Estimates for ideal, clean interfaces

crystal  method  remark  ideal work of separation [J m-2]
ZrB₂(101̄1) (P6/mmm)/TiTc(110) (Pm3̄m) interface  surrogate r2SCAN+rVV10  -  4.64
YCu₅(0001) (P6/mmm)/BaMg₂As₂(0001) (P3̄m1) interface  surrogate r2SCAN+rVV10  this method failed a lab check: work of separation  1.48